# Surrogate-model predictions for possibly hypothetical materials (not calculations)

Ca$_{0.5}$Sr$_{0.5}$HfO$_3$/SrSnO$_3$ heterojunction, (001) orientation, at the in-plane lattice constant of KTa$_{0.5}$Sb$_{0.5}$O$_3$
functional: an ML model of a dielectric-dependent hybrid with spin–orbit coupling
remark: this method failed a lab check
band offset VBM(Sr$_{0.5}$Ca$_{0.5}$HfO$_3$) − VBM(SrSnO$_3$): 0.32 eV

AlP/Ga$_{0.25}$Al$_{0.75}$As heterojunction, (001) orientation, at the in-plane lattice constant of AlAs
functional: ML-HSE06 with spin–orbit coupling
remark: this method failed a lab check
band offset VBM(AlP) − VBM(Al$_{0.75}$Ga$_{0.25}$As): -0.47 eV

Ru(0001) on a PbO(001) substrate
functional: ML-r²SCAN+rVV10 with HSE06 band edges
electron barrier height: 0.62 eV

amorphous Al58S22Se20
functional: ML-r²SCAN+rVV10
remark: a learned potential made the glass
ΔE$_{form}$: -0.69 eV/atom

P4/mmm MnPd(001) on Aea2 Si2CN4(100)
functional: ML-r²SCAN+rVV10 with HSE06 band edges
remark: this method failed a lab check
electron barrier height: 3.03 eV

aluminum, dilute Ru solute
functional: ML-DFT-r2SCAN
heat of solution with respect to the pure elemental solute: -1.84 eV

amorphous Sb15Fe9Se76
functional: ML-r²SCAN with HSE06's shift
remark: a learned potential made the glass; this method failed a lab check
estimated E$_{Tauc}$: 1.28 eV

amorphous Si60Zr32W8 oxide
functional: ML-DFT-r2SCAN
remark: a learned potential made the glass
static dielectric constant: 7.5